crystal; symmetry; theory; hole mass [m_e]
TiCuTeH₆Se₇O₅; Pmmn; ML-r²SCAN+rVV10; 2.58
La3TiO6; Cmc21; ML-r²SCAN+U; 16.7
LiLa₄RhO₈; Cmmm; ML-r²SCAN; 5.7
LaY₅N₆; C2/m; ML-r²SCAN; 0.57